Machine-learning estimates, not calculations

With estimated HSE06, we obtain for Au_int carrying total charge +1 in LaAlO3 (rhombohedral) a migration barrier of 1.21 eV.

With ML-HSE06, we obtain for vanadium hopping between interstitial positions in monoclinic zirconium(IV) oxide (neutral) a migration barrier of 2.49 eV.

With surrogate r2SCAN, we obtain for the +4 state of mobile interstitial Mo in TiO2 in P42/mnm (rutile) an activation energy for migration of 1.57 eV.

With ML-HSE06, we obtain for Br interstitial in charge state +1 in BN (zinc-blende) a diffusion barrier of 2.84 eV.

With ML-r2SCAN, we obtain for interstitial F in Nb (bcc) an activation energy for migration of 0.8 eV.

Calculations on Al(i) in the +1 charge state in InGaAs2 in P-4m2 (ordered zinc-blende) with ML-predicted HSE06 yield a rate-limiting migration barrier of 0.92 eV.

With surrogate HSE06, we obtain for the Cl interstitial, q = +3 in 3C-SiC a migration barrier of 2.69 eV.

Calculations on migration of interstitial As in LiTaO3 in R3c (rhombohedral, charge +3) with ML-estimated HSE06 yield a migration energy of 1.77 eV.

Calculations on O-site Te with an adjacent O vacancy with charge +2 in tetragonal SrTiO3 with ML-estimated HSE06 yield a long-range migration barrier of 1.52 eV.

Calculations on Cr substituting C and migrating via a C vacancy in rock-salt TaC with ML-r2SCAN yield a migration energy of 4.16 eV.

Calculations on Ni(i)^+1 in Y3Al5O12 (garnet) with ML-r2SCAN yield a migration energy of 0.45 eV.

With estimated HSE06, we obtain for substitutional Mo on the Ca sublattice diffusing with a Ca vacancy [-2] in CaF2 (fluorite-type) a migration enthalpy of 2.32 eV.

With estimated r2SCAN, we obtain for mobile interstitial Co [0] in GaN in P63mc (wurtzite) a migration enthalpy of 0.7 eV.

Calculations on Al-site Mn with an adjacent Al vacancy, q = -4 in Al2O3 (corundum) with estimated HSE06 yield a diffusion barrier of 2.38 eV.

With surrogate r2SCAN, we obtain for the 0 state of Pd interstitial in GaP (zinc-blende) a migration barrier of 0.51 eV.

With ML-estimated HSE06, we obtain for W migration by the vacancy mechanism in Si in Fd-3m (diamond-cubic, on Si's site, paired with a vacancy of Si, charge +1) a kinetic barrier to long-range diffusion of 2.05 eV.

Calculations on the +2 state of Cd_i in SiGe in F-43m (ordered zinc-blende) with ML-r2SCAN yield an activation energy for migration of 0.57 eV.

With ML-HSE06, we obtain for interstitial Ru atoms [+2] in InP in F-43m (zinc-blende) a migration barrier of 1.43 eV.

Calculations on P_Zr–V_Zr pair in rock-salt ZrN with surrogate r2SCAN yield a rate-limiting migration barrier of 4.13 eV.

Calculations on Sb migration by the interstitial mechanism in SnO in P4/nmm (tetragonal, charge +1) with ML-predicted r2SCAN yield an activation energy for migration of 0.76 eV.

With ML-predicted r2SCAN, we obtain for Cr substituting N and migrating via a N vacancy in TiN (rock-salt) a migration energy of 3.86 eV.

Calculations on Hf(B) diffusing via V(B) with charge 0 in zinc-blende BAs with ML-estimated HSE06 yield an activation energy for migration of 4.14 eV.

Calculations on Be(Ni) diffusing via V(Ni) in NiSi2 in Fm-3m (fluorite-type) with surrogate r2SCAN yield a rate-limiting migration barrier of 3.05 eV.

With ML-HSE06, we obtain for Au on interstitial sites, q = +1 in YOF (rhombohedral) a hopping barrier for long-range diffusion of 1.32 eV.